# Neural-network predictions for materials that may not exist

We ran ML-HSE06 on H1 In1 O1 (space group Pnma) and found that its predicted bandgap is 2.09 eV. We ran ML-HSEsol on Ag1 Cd6 Mg6 P23 Sn12 (space group P1) and found that its predicted bandgap is 1.00 eV. We ran ML-HSE06 on Co2Ge3S8 (space group P-4) and found that its predicted bandgap is 2.71 eV. We ran ML-HSE06 on Ca1 Cl6 Np1 Rb1 (space group P-31c) and found that its predicted bandgap is 4.05 eV. We ran ML-HSE06 on Ag4 F1 Se2 (space group Cmcm) and found that its predicted bandgap is 0.00 eV. We ran ML-HSE06 on Cl1 Ga1 Sr2 (space group Cmcm) and found that its predicted bandgap is 0.00 eV. We ran ML-HSE06 on Ba3Nb16O23 (space group Cmmm) and found that its predicted bandgap is 0.00 eV. When Hg6 Nd1 O18 Pr2 Ta3 (space group R-3m) is calculated with ML-HSE06 (remark: 4f levels left out), the predicted bandgap is 3.15 eV. When La2 Sb3 Sc1 (space group C2/m) is calculated with ML-HSE06, the predicted bandgap is 0.00 eV. We ran ML-HSE06 on Ga8 Ge7 Hf1 Li8 O48 Ti8 (space group P1) and found that its predicted bandgap is 4.82 eV. When HgCdSi2As4 (space group I-4) is calculated with ML-HSE06, the predicted bandgap is 0.99 eV. We ran ML-HSE06 on In8AlAs9 (space group Cmc21) and found that its predicted bandgap is 0.74 eV. We ran ML-HSE06 on Cl8 K5 Mn1 (space group Cmmm) and found that its predicted bandgap is 2.23 eV. We ran ML-HSE06 on Ni3PI3 (space group Pm-3m) and found that its predicted bandgap is 0.14 eV. When Rb2K2OCl2 (space group I4/mmm) is calculated with an ML model of an optimally tuned hybrid with spin-orbit coupling, the predicted bandgap is 3.97 eV. When K2Mg3In4Sn8S26 (space group C2/m) is calculated with ML-G0W0 with spin-orbit coupling, the predicted bandgap is 2.70 eV. We ran ML-G0W0 with spin-orbit coupling on Al3 As3 Pb1 S1 Se3 (space group Pbam) and found that its predicted bandgap is 1.94 eV. When Hf1 La3 N4 (space group Pmn21) is calculated with ML-HSE06, the predicted bandgap is 0.00 eV. When O5 V1 Y2 (space group Pnma) is calculated with ML-HSE06, the predicted bandgap is 2.96 eV. When Cu5 Sb2 Sn6 (space group R-3m) is calculated with ML-HSE06, the predicted bandgap is 0.00 eV. When YVO4 (space group I41/a) is calculated with ML-HSE06, the predicted bandgap is 4.33 eV. When Au3 Bi1 Sc12 (space group P4/mmm) is calculated with ML-HSE06, the predicted bandgap is 0.00 eV. We ran ML-HSE06 on Gd1 Mo16 O44 (space group R-3) and found that its predicted bandgap is 0.32 eV. When Cu2 Ir1 Mg2 Ti1 (space group C2/m) is calculated with ML-HSE06, the predicted bandgap is 0.00 eV. When C4 Ga1 Ti8 (space group I4/m) is calculated with ML-HSE06, the predicted bandgap is 0.00 eV. When Pb1 Pu1 Rb2 S4 (space group P2/m) is calculated with ML-HSE06, the predicted bandgap is 1.07 eV. We ran ML-DD-RSH-CAM with spin-orbit coupling on Ag2 Cd1 In2 S5 (space group C2221) and found that its predicted bandgap is 2.06 eV. When Cl3 Os1 Tl1 (space group P63mc) is calculated with ML-HSE06, the predicted bandgap is 2.20 eV. We ran ML-HSE06 on As2 O9 Sr2 V1 (space group Cc) and found that its predicted bandgap is 3.23 eV. We ran ML-GW (G₀W₀@r2SCAN) on N1 Na4 O4 Re1 (space group I4) and found that its predicted bandgap is 4.96 eV. We ran ML-HSE06 on Ca3 Hf2 O26 Pt3 Te3 Ti2 (space group P312) and found that its predicted bandgap is 3.83 eV. When Ag2 B12 Ni2 O21 (space group C2/c) is calculated with ML-HSE06, the predicted bandgap is 4.65 eV.